formula; symmetry; functional; result
orthorhombic In₃ScGd₂O₉; #62; ML-r2SCAN; Froehlich coupling parameter of the electron polaron 1.79
trigonal Pt₄In₂Mg₃Ca₁₄; #164; ML-r2SCAN; mean atomic volume 30.5 Å³ per atom